Estimates, from a fitted model

# ML-estimated enthalpy of formation [eV/atom]; ML-estimated melting temperature T_m [K]; ML-estimated Young's modulus E [GPa]; ML-estimated room-temperature thermal conductivity [W/(m K)]; ML-estimated bulk modulus B [GPa]
LaCsO2 = -2.9, 1919, 92, 1.94, 67
K3Sb7O12 = -1.6, 899, 36.5, 1.89, 25.2
Pd3C2 = 0.19, 1304, 114, 16.9, 165
Dy2Si2S7 = -1.5, 1438, 66, 1.46, 53
ZnTeO4 = -1.4, 1333, 191, 10.7, 162
Pa-3 NiSn2 = -0.23, 1028, 99, 51, 95
K3Pr4Fe3O12 = -2.7, 1762, 128, 3.33, 108
SiPd5 = -0.41, 1487, 161, 30.8, 182
Pd2Hf = -0.8, 1975, 132, 19.8, 162
Ta3Ga2 = -0.29, 2120, 264, 19.6, 194
Ga2CuLa (Cmcm, #63) = -0.54, 1303, 110, 16.3, 79
Y5Rh2 = -0.59, 1284, 45.9, 1.06, 61
P3Pd = -0.33, 1153, 150, 9.7, 115
Mn2N0.457O0.457 = -0.69, 1560, 204, 10.2, 137
Mg2AsHO5 = -2.3, 1416, 133, 4.56, 85
Na4Ca6Ge5O18 = -2.6, 1547, 91, 2.72, 71